Ge0.25Si0.75/Ge0.75Si0.25 interface (substrate: Si(110)) | ML-HSE06 + SOC (remark: this method failed a lab check) | conduction-band edge of Si0.25Ge0.75 above that of Si0.75Ge0.25: 0.07 eV
GaAs/AlAs0.9375Sb0.0625 on ZnSe(001) | ML-HSE06 + SOC (remark: this method failed a lab check) | conduction-band edge of AlAs0.9375Sb0.0625 above that of GaAs: 0.04 eV